Machine-learning estimates, not calculations

[estimated HSE06] baddeleyite (ZrO2), Mo-Co pair (Mo(Zr)–Co(i)): complex binding energy (Mo(Zr) (q = 0) + Co(i) (q = 0) ⇌ (Mo(Zr)-Co(i)) (q = 0), positive means attraction) = 0.43 eV
[ML-HSE06] o-HfO2 (space group Pca21, No. 29), Lu-C pair (Lu(Hf)–C(i)): complex binding energy (Lu(Hf) (q = -1) + C(i) (q = -2) ⇌ (Lu(Hf)-C(i)) (q = -3), positive means attraction) = -0.07 eV